Q: What does ML-r²SCAN give for Ba3Lu in contact with ZrO2 (remark: a learned potential made the glass)?
A: The unrelaxed work of adhesion is 3.33 J/m².

Q: What does ML-r²SCAN+rVV10 give for HfMnBi2S6 [Pmn2_1]?
A: The E_f is -0.96 eV per atom.